Surrogate-model predictions

[surrogate r2SCAN+rVV10] hexagonal MoN(11-20) on top of orthorhombic LaRh(010): W_sep = 2.66 J m⁻²
[surrogate r2SCAN+rVV10] orthorhombic SrCO₃(101) on top of SiO₂(001) [P4₁2₁2]: W_sep = 1.54 J m⁻²
[surrogate r2SCAN+rVV10] cubic PdCu₃(100) on top of cubic ZnGa₂O₄(100) (remark: this method failed a lab check: work of separation): W_sep = 1.89 J m⁻²
[surrogate r2SCAN+rVV10] Pnma Cr3C2(001) on P63/mmc Er(10-10): W_sep = 3.65 J m⁻²
[surrogate r2SCAN+rVV10] L10 MnPt(001) on top of orthorhombic Ru₅Si₃(010): W_sep = 4.08 J m⁻²
[surrogate r2SCAN+rVV10] Pbam Y4C5(010) on Cmcm Al2TiO5(010) (remark: this method failed a lab check: work of separation): W_sep = 1.73 J m⁻²
[surrogate r2SCAN+rVV10] I4/mmm La2BiO2(101) on P4/mmm FePd(101): W_sep = 1.81 J m⁻²
[surrogate r2SCAN+rVV10] tetragonal Ba₂Nb₅O₉(001) on top of orthorhombic LaYO₃(100) (remark: this method failed a lab check: work of separation): W_sep = 1.21 J m⁻²
[surrogate r2SCAN+rVV10] cubic MgAu(111) on top of trigonal CaMg₂N₂(0001) (remark: this method failed a lab check: work of separation): W_sep = 1.18 J m⁻²
[surrogate r2SCAN+rVV10] rhombohedral LaCuO₃(10-14) on top of C15 HfMo₂(100): W_sep = 5.01 J m⁻²
[surrogate r2SCAN+rVV10] P63/mmc Er(0001) on P-31m Ta2N(10-10): W_sep = 3.53 J m⁻²
[surrogate r2SCAN+rVV10] cubic LaSe(100) on top of cubic InP(100) (remark: this method failed a lab check: work of separation): W_sep = 1.54 J m⁻²
[surrogate r2SCAN+rVV10] δ-Ni₂Si(001) on top of cubic PtAl(100): W_sep = 3.03 J m⁻²
[surrogate r2SCAN+rVV10] orthorhombic Nb₂C(100) on top of orthorhombic FeAl₆(001): W_sep = 4.28 J m⁻²
[surrogate r2SCAN+rVV10] rhombohedral HgIn(10-14) on top of fcc Pd(100): W_sep = 3.13 J m⁻²
[surrogate r2SCAN+rVV10] R-3c Ni3C(11-23) on Pnma NiGe(001): W_sep = 3.27 J m⁻²
[surrogate r2SCAN+rVV10] α-MoGe₂(001) on top of orthorhombic Mo₂C(101): W_sep = 4.28 J m⁻²
[surrogate r2SCAN+rVV10] tetragonal FePt(101) on top of CsCl-type TbZn(100): W_sep = 3.81 J m⁻²
[surrogate r2SCAN+rVV10] hexagonal NbSe₂(0001) on top of tetragonal LaOCl(001) (remark: this method failed a lab check: work of separation): W_sep = 0.25 J m⁻²
[surrogate r2SCAN+rVV10] orthorhombic CoB(001) on top of bcc Li(110): W_sep = 2.62 J m⁻²
[surrogate r2SCAN+rVV10] rhombohedral Ni₃Se₂(10-11) on top of tetragonal Nb₂₁S₈(110): W_sep = 3.2 J m⁻²
[surrogate r2SCAN+rVV10] CsCl-type NdZn(110) on top of cubic SrTiO₃(100) (remark: this method failed a lab check: work of separation): W_sep = 1.96 J m⁻²
[surrogate r2SCAN+rVV10] AgMg(110)/Ta-terminated Ta₂N(0001) (remark: this method has passed no lab check, and failed one on pairs that react): W_sep = 3.06 J m⁻²
[surrogate r2SCAN+rVV10] fcc Ag(111) on top of orthorhombic Ni₂Ge(100): W_sep = 2.08 J m⁻²